Machine-learning estimates, not calculations

| Compound | Functional | Work of separation [J/m²] |
|---|---|---|
| cubic PrH₂(111) on a hexagonal Hf₅Al₃N(0001) substrate | ML-r2SCAN+rVV10 | 2.07 |